# ML estimates for known or invented materials (not calculations)

With ML-DFT-r2SCAN, we obtain for Al3 Cu1 Gd2 (P63/mmc, No. 194) a predicted band gap with spin-orbit coupling of 0.01 eV. Calculations on Co1 Ir1 Ta1 Zn1 (I-4m2, No. 119) with ML-DFT-r2SCAN yield an interband ε2 (5 eV) of 12.2. With ML-r2SCAN+U shifted to the HSE06 gap, we obtain for Co1 F6 Ni2 (C2/c, No. 15) an onset of direct absorption at 1 per μm of 5.14 eV. With ML-r2SCAN+rVV10, we obtain for GeSbAsSe4 (P21) a mean sound speed of 1.72 km/s.